Estimates, from a fitted model

Columns: ML-estimated band gap [eV]; ML-estimated Debye θ [kelvins]; ML-estimated highest phonon frequency [cm⁻¹]
Pr12Nb2W2O29 = 3.45, 389, 820
Co0.7Ni0.3H2O2 = 3.22, 472, 3400
V4GeO8 = 0.92, 585, 770
CdGa4Sb4Se = 0.80, 243, 240
La2Bi2Ti3S12 = 1.01, 270, 400
Ba3YSi2O9 = 6.36, 407, 990
LiNd(ClO3)4 (space group P1) = 6.90, 272, 1100
P8I2O11 = 3.85, 228, 1200
CsSb0.18Bi2.82S5 = 1.26, 167, 320
Cs2Sn(BrO3)6 = 4.58, 200, 870
KSbTe2 = 0.50, 163, 160
Ti0.95Pd0.05Br2 = 1.98, 169, 290
Tl0.75Ag0.25CuPS3 = 2.31, 227, 570
RbPb1.9Sn0.1Br5 = 3.38, 119, 160
EuZrS0.9O2.1 = 2.04, 386, 550
Lu6Ni7Te6O28 = 3.25, 337, 770
Cd0.25TeZn0.75 = 2.00, 204, 190
CdS0.7O0.3 (space group P6_3mc, no. 186) = 2.08, 215, 420
ScV2BiO8 = 2.50, 369, 910
Cs2Co3(P2O7)2 = 4.04, 334, 1200
Hf0.2Li2Se4Sn0.8Zn = 1.92, 228, 360
Mg0.8Cd0.2Te = 2.78, 181, 280
Ca2NdNbO6 = 3.94, 473, 750
RbTeAg (space group Pnma, no. 62) = 1.44, 155, 140
K2TiAg2S4 = 2.29, 224, 420
La0.96Dy0.04TlGeSe4 = 1.86, 171, 280
CsEr2PS7 = 2.96, 226, 580
Ga2Si0.9Ge0.1PbSe6 = 2.15, 194, 480
Ba2SrTeO6 (space group I4/m, no. 87) = 4.16, 357, 740
Zn2GaAgS4 = 2.81, 302, 360
Rb8.9Cs0.1Bi13S24 = 1.30, 189, 270
Li8AgPH2N4 = 3.21, 515, 1600